Surrogate-model predictions

## orthorhombic HfSi2(010)/rhombohedral InF3(10-14)
ML-predicted r2SCAN+rVV10 results
remark: this method failed a lab check: work of separation
work of separation: 2.69 J/m²

## SiO2(100) (I-42d)/rhombohedral BaSnF6(01-12)
ML-predicted r2SCAN+rVV10 results
work of separation: 2.06 J/m²

## tetragonal TiAl(110)/orthorhombic CrB(111)
ML-predicted r2SCAN+rVV10 results
work of separation: 4.02 J/m²

## hexagonal Ni3N(10-11)/α2-Ti3Al(10-10)
ML-predicted r2SCAN+rVV10 results
work of separation: 5.17 J/m²

## Fm-3m Au(111) on Fm-3m BaF2(111)
ML-predicted r2SCAN+rVV10 results
remark: this method failed a lab check: work of separation
work of separation: 0.47 J/m²

## α-BaCu2S2(001)/monoclinic Y2SiO5(11-1)
ML-predicted r2SCAN+rVV10 results
work of separation: 1.32 J/m²

## hexagonal PdTe(10-10)/monoclinic Ta2Se3(10-1)
ML-predicted r2SCAN+rVV10 results
work of separation: 0.46 J/m²

## rhombohedral RbHoO2(10-14)/trigonal Nd2O2S(0001)
ML-predicted r2SCAN+rVV10 results
work of separation: 1.04 J/m²

## trigonal Pr2O2S(0001)/trigonal SrZn2P2(0001)
ML-predicted r2SCAN+rVV10 results
work of separation: 1.53 J/m²

## C15 MgCu2(110)/1:2 ordered perovskite Ba3MgNb2O9(11-20)
ML-predicted r2SCAN+rVV10 results
remark: this method failed a lab check: work of separation
work of separation: 1.26 J/m²

## Sc(0001)/Ti-terminated Ti2AlN(0001)
ML-predicted r2SCAN+rVV10 results
remark: this method has passed no lab check, and failed one on pairs that react
work of separation: 3.6 J/m²

## hexagonal NbSi2(10-10)/cubic SrHg(100)
ML-predicted r2SCAN+rVV10 results
work of separation: 2.35 J/m²

## I4/mmm TiGa3(112) on R-3m NaInSe2(10-14)
ML-predicted r2SCAN+rVV10 results
remark: this method failed a lab check: work of separation
work of separation: 0.76 J/m²

## F-43m BAs(110) on Fm-3m KI(110)
ML-predicted r2SCAN+rVV10 results
work of separation: 0.43 J/m²

## Rh(001)/tetragonal zirconia-structured ZrO2(001)
ML-predicted r2SCAN+rVV10 results
remark: this method failed a lab check: a work of adhesion's change between two substrates
work of separation: 1.77 J/m²

## fcc Ni(111)/orthorhombic ScAlN2(010) [wurtzite (10-10)]
ML-predicted r2SCAN+rVV10 results
remark: this method failed a lab check: work of separation
work of separation: 2.1 J/m²

## hexagonal Hf(10-10)/4H-CdBr2(0001)
ML-predicted r2SCAN+rVV10 results
remark: this method failed a lab check: work of separation
work of separation: 0.73 J/m²

## cubic SrS(100)/tetragonal AgIn5Se8(001)
ML-predicted r2SCAN+rVV10 results
work of separation: 0.54 J/m²

## tetragonal BaMoO4(001)/orthorhombic KCuO2(010)
ML-predicted r2SCAN+rVV10 results
work of separation: 0.2 J/m²

## trigonal SiTe2(0001)/L12 CuAu3(111)
ML-predicted r2SCAN+rVV10 results
work of separation: 1.03 J/m²

## cubic NbC(100)/hexagonal Nb2GaC(0001)
ML-predicted r2SCAN+rVV10 results
work of separation: 4.11 J/m²

## cubic Cu3Au(110)/tetragonal Cu2ZnGeS4(110)
ML-predicted r2SCAN+rVV10 results
remark: this method failed a lab check: work of separation
work of separation: 1.28 J/m²

## hexagonal Ta5N6(0001)/cubic Co2MnSi(111)
ML-predicted r2SCAN+rVV10 results
work of separation: 3.11 J/m²

## cubic BaTe(100)/tetragonal AgIn5Se8(001)
ML-predicted r2SCAN+rVV10 results
work of separation: 0.44 J/m²

## cubic CoAl2O4(100)/tetragonal Rb2HgO2(001)
ML-predicted r2SCAN+rVV10 results
work of separation: 0.95 J/m²

## monoclinic TaTe2(20-1)/fcc Pd(111)
ML-predicted r2SCAN+rVV10 results
work of separation: 1.75 J/m²

## P21/m Ta2Se3(10-1) on R-3m Th3N4(0001)
ML-predicted r2SCAN+rVV10 results
remark: this method failed a lab check: work of separation
work of separation: 0.75 J/m²

## tetragonal Nb4N5(100)/rhombohedral LiPb(10-11)
ML-predicted r2SCAN+rVV10 results
work of separation: 1.83 J/m²

## R-3m RbLuSe2(10-14) on P212121 Ag2SiO3(001)
ML-predicted r2SCAN+rVV10 results
work of separation: 1.15 J/m²

## hexagonal MgB2(10-11)/bcc Cs(110)
ML-predicted r2SCAN+rVV10 results
work of separation: 0.73 J/m²

## orthorhombic PtSi(011)/cubic AlP(100)
ML-predicted r2SCAN+rVV10 results
remark: this method failed a lab check: work of separation
work of separation: 1.96 J/m²

## Fm-3m Pd(111) on R-3m Ba3P2O8(0001)
ML-predicted r2SCAN+rVV10 results
remark: this method failed a lab check: work of separation
work of separation: 0.56 J/m²